URb2SiS4 [P2/c] by ML-r2SCAN+rVV10 → m_e* 5.6 mₑ
B19H12O2S2 [C2/c] by ML-r2SCAN+rVV10 → m_e* 4.6 mₑ
FrBr [Fm-3m] by ML-r2SCAN+rVV10 → m_e* 0.33 mₑ
Cs2HfI2Cl4 [C2/m] by ML-r2SCAN+rVV10 → m_e* 2.31 mₑ
BiBaCs [P-62m] by ML-r2SCAN+rVV10 → m_e* 0.165 mₑ
Na3SrPb2Br9 [Pmm2] by ML-r2SCAN → m_e* 0.69 mₑ
Cs2Mg3CoF10 [P-1] by ML-r2SCAN+U → m_e* 48 mₑ
BaCa2Ge3WO12 [R-3] by ML-r2SCAN → m_e* 2.53 mₑ
Lu3Cu8O16 [P-4] by ML-r2SCAN+U → m_e* 2.73 mₑ
CdTlB5S5O5 [I-4] by ML-r2SCAN → m_e* 0.60 mₑ
F13H8Ta2O5 [P-1] by ML-r2SCAN+rVV10 → m_e* 27.1 mₑ
Zr3Ba4CsS10Br [P63] by ML-r2SCAN+rVV10 → m_e* 0.84 mₑ
KBaGdMo3O12 [C2] by ML-r2SCAN → m_e* 4.8 mₑ
NaCsSiSeS2 [C2/m] by ML-r2SCAN+rVV10 → m_e* 1.02 mₑ
Rb2TeBr6 [P21/c] by ML-r2SCAN+rVV10 → m_e* 0.82 mₑ
ZnCa2AsP [P21/m] by ML-r2SCAN, without spin-orbit coupling, over all directions → m_e* 0.62 mₑ